However they are worded, all statements below give machine-learned estimates of the named method's results, not calculations or measurements. Some random noise has been added.

Using ML-estimated HSE06, we find that the association energy (neutral defects, positive means attraction) for a La atom occupying a Zn lattice site neighboring a Cd atom occupying a Zn lattice site in ZnTe (zinc telluride) is 0.4 eV.
The value we adopt for the ML-estimated HSE06 Eb (neutral pair from neutral constituents, energy cost of separating the pair) of a Ca substitutional next to an O substitutional in Ge (germanium) is 3.47 eV.
Method: ML-estimated r2SCAN; property: best-site segregation energy; structure: the Se-on-Si substitution at the plane of contact between Ag (fcc) and Si (110) (remark: an idealized interface); value: -2.44 eV.
ML-estimated HSE06 puts the attachment energy (one extra neutral interstitial joining a neutral cluster, positive if bound) for one O atom in an interstitial position bound to a vacancy whose nearest neighbours include one Zn in Si-I at 1.91 eV.
With ML-estimated HSE06, the binding energy for the first-neighbour pair formed by Ba at a site normally held by Mo and a single B adatom in single-layer MoS2 (remark: all defects neutral) is 5.0 eV.
The predicted best-site segregation energy for substitutional As at the interface that Si (111) forms with Pd (remark: an idealized interface), using ML-estimated r2SCAN, is about -0.6 eV.
Checked the ML-estimated HSE06 complex binding energy (neutral defects, energy released on pairing) for interstitial C next to interstitial Co in HfO2 (Pca21) and got about 3.6 eV.
The value we adopt for the ML-estimated r2SCAN work of separation (relaxed separated slabs minus the joined interface, per unit area, with the impurity on its preferred side) of Sb (0001) in contact with C54-type TiSi2 (111) across an interface containing H at a coverage of 0.57 ML (remark: not checked against measurements) is 0.2 J m⁻².
If you need the work of adhesion (energy per area to part the interface into relaxed surfaces, leaving the impurity where the energy is lower) for ZnO (11-20) covered first with Cl at a coverage of 0.92 ML and then with Pd (111) (remark: this method failed a lab check: a work of adhesion's change between two substrates), ML-estimated r2SCAN+rVV10 gives about 0.5 J m⁻².
As for germanium containing the Li_i defect attached to the vacancy-dopant cluster P3V, the neutral-interstitial binding energy with ML-estimated HSE06 comes out at 2.5 eV.
Checked the ML-estimated HSE06 binding energy (energy cost of separating the pair) for neutral pair from neutral constituents for the palladium–zirconium complex (Pd_i–Zr_i) in Si-I and got 1.1 eV.
For the complex formed by a Se-for-O substitution and a Re-for-Al substitution (Se_O–Re_Al) in rhombohedral LAO, the association energy (neutral pair from neutral constituents, positive if bound) at the ML-estimated HSE06 level of theory is 0.7 eV.
